Rough figures, taken from calculations and perturbed at random

Compound, Symmetry, Case, Theory, Result
monoclinic HfO2, -, nearest-neighbour configuration of Ta at a site normally held by Hf and Sr occupying one Hf site, approximate HSE06, (-1/-2) level measured from the valence band maximum 4.64 eV
Al2O3, C2/m, "Mo interstitial carrying total charge +2, θ-phase, unpaired electrons: 2", approximate HSE06, migration barrier (along [0 1 0]) 1.04 eV